Estimates for ideal, clean interfaces

ML-predicted r2SCAN+rVV10 predicts that a Bi2Ir2O7 (110) [Fd-3m]/Nb3Te4 (10-10) [P6_3/m] junction has an ideal work of separation of 1.93 J m-2.

ML-predicted r2SCAN+rVV10 predicts that Pnna GeAsSe(001) on Cmcm Ca3VN3(100) has an ideal work of separation of 0.59 J m-2.

ML-predicted r2SCAN+rVV10 predicts that a Hf (0001) [P6_3/mmc]/Ni2Si (101) [Pnma] junction has an ideal work of separation of 4.61 J m-2.

ML-predicted r2SCAN+rVV10 gives a SrHg (110) [Pm-3m]/NiSi2 (111) [Fm-3m] junction an ideal work of separation of 1.89 J m-2.

ML-predicted r2SCAN+rVV10 predicts that a Fe (111) [Im-3m]/YGe3 (001) [Cmcm] junction has an ideal work of separation of 3.6 J m-2.

ML-predicted r2SCAN+rVV10 predicts that a Sb2Te3 (0001) [R-3m]/BN (110) [F-43m] junction has an ideal work of separation of 0.34 J m-2.

ML-predicted r2SCAN+rVV10 gives a Ba2CaWO6 (001) [I4/m]/Pb2ZrTiO6 (110) [I4mm] [perovskite (100)] junction an ideal work of separation of 2.83 J m-2.

ML-predicted r2SCAN+rVV10 predicts that a CaZrO3 (010) [Pnma]/NaCl (100) [Fm-3m] junction has an ideal work of separation of 1.12 J m-2.

ML-predicted r2SCAN+rVV10 predicts that Pm-3m HfRu(100) on P21/c Ba3P14(010) (remark: this method failed a lab check: work of separation) has an ideal work of separation of 3.02 J m-2.

ML-predicted r2SCAN+rVV10 predicts that a Pb (100) [Fm-3m]/Zr3GeO8 (001) [I-42m] junction (remark: this method failed a lab check: work of separation) has an ideal work of separation of 0.51 J m-2.

ML-predicted r2SCAN+rVV10 gives a NbC (100) [Fm-3m]/W2C (010) [Pbcn] junction an ideal work of separation of 3.62 J m-2.

ML-predicted r2SCAN+rVV10 gives a KAs (001) [P2_12_12_1]/CdO (100) [Fm-3m] junction an ideal work of separation of 0.52 J m-2.

ML-predicted r2SCAN+rVV10 predicts that a Ni2In3 (01-11) [P-3m1]/Zn (0001) [P6_3/mmc] junction has an ideal work of separation of 1.73 J m-2.

ML-predicted r2SCAN+rVV10 gives In (101)/YB6 (111) (remark: this method has passed no lab check, and failed one on pairs that react) an ideal work of separation of 0.93 J m-2.

ML-predicted r2SCAN+rVV10 predicts that a Ta2N (10-10) [P-31m]/PdHg (101) [P4/mmm] junction has an ideal work of separation of 2.78 J m-2.

ML-predicted r2SCAN+rVV10 predicts that P4/mmm TaRu(101) on Fm-3m Rb2O(110) (remark: this method failed a lab check: work of separation) has an ideal work of separation of 1.62 J m-2.

ML-predicted r2SCAN+rVV10 predicts that Pnma Sr2Si(100) on I41/amd TiO2(101) has an ideal work of separation of 1.38 J m-2.

ML-predicted r2SCAN+rVV10 predicts that a NbN (10-11) [P-6m2]/TaB (111) [Cmcm] junction has an ideal work of separation of 4.4 J m-2.

ML-predicted r2SCAN+rVV10 predicts that a Ta5N6 (0001) [P6_3/mcm]/HfB12 (111) [Fm-3m] junction has an ideal work of separation of 4.24 J m-2.

ML-predicted r2SCAN+rVV10 predicts that Ca (001)/ZnWO4 (010) (remark: this method failed a lab check: a work of adhesion's change between two substrates) has an ideal work of separation of 1.88 J m-2.

ML-predicted r2SCAN+rVV10 predicts that a SmSI (0001) [R-3m]/SrZnF4 (001) [I4_1/a] junction has an ideal work of separation of 0.28 J m-2.

ML-predicted r2SCAN+rVV10 predicts that an Ir (111) [Fm-3m]/Gd3GaO6 (110) [Cmc2_1] junction (remark: this method failed a lab check: work of separation) has an ideal work of separation of 1.42 J m-2.

ML-predicted r2SCAN+rVV10 predicts that a FeNi (001) [P4/mmm]/PtIn2 (111) [Fm-3m] junction has an ideal work of separation of 2.48 J m-2.

ML-predicted r2SCAN+rVV10 gives a CuTe (001) [Pmmn]/V (110) [Im-3m] junction an ideal work of separation of 2.26 J m-2.

ML-predicted r2SCAN+rVV10 predicts that a Pt2B (0001) [P6_3/mmc]/ZrS3 (001) [P2_1/m] junction (remark: this method failed a lab check: work of separation) has an ideal work of separation of 1.18 J m-2.

ML-predicted r2SCAN+rVV10 predicts that a MnSb (10-11) [P6_3/mmc]/YCu5 (10-10) [P6/mmm] junction has an ideal work of separation of 2.46 J m-2.

ML-predicted r2SCAN+rVV10 predicts that a Nb5N6 (0001) [P6_3/mcm]/BN (111)A [F-43m] junction (remark: this method failed a lab check: work of separation) has an ideal work of separation of 3.69 J m-2.

ML-predicted r2SCAN+rVV10 gives a Mg (0001) [P6_3/mmc]/Sc2Si2O7 (110) [C2/m] junction (remark: this method failed a lab check: work of separation) an ideal work of separation of 0.6 J m-2.

ML-predicted r2SCAN+rVV10 predicts that a RbHoS2 (10-14) [R-3m]/RuAl2 (001) [Fddd] junction has an ideal work of separation of 1.01 J m-2.

ML-predicted r2SCAN+rVV10 gives Fm-3m NdSb(100) on Pm-3m ScAl3(100) an ideal work of separation of 1.32 J m-2.

ML-predicted r2SCAN+rVV10 predicts that a LiTl (110) [Pm-3m]/Hf3AlN (021) [Cmcm] junction has an ideal work of separation of 2.07 J m-2.

ML-predicted r2SCAN+rVV10 predicts that Pbcn W2C(010) on P63/mmc Be(10-10) has an ideal work of separation of 4.19 J m-2.